According to ML-r²SCAN on a learned potential's paths, migration of the nitrogen interstitial in Hf2NTi in Immm (path: the easiest) has a migration barrier of 1.90 eV.

According to ML-HSE, the (11-1) surface of BeThSiO5 in P21/c (from the bulk band edges) has an ionization potential of 8.19 eV.

At the ML-r²SCAN and r²SCAN+rVV10 level, KLiS3Th in Cmcm shows an electronic permittivity of 4.37.

At the ML-r²SCAN+rVV10 level, AsCa2InSe5 in Cmc21 shows a hole mass of 0.64 m_e.